Ca$_2$N in #166, calcium vacancy ($\mathrm{V_{Ca}}$) diffusion, path: the easiest
functional: ML-r2SCAN+rVV10 on a learned potential's paths
diffusion barrier: 0.85 eV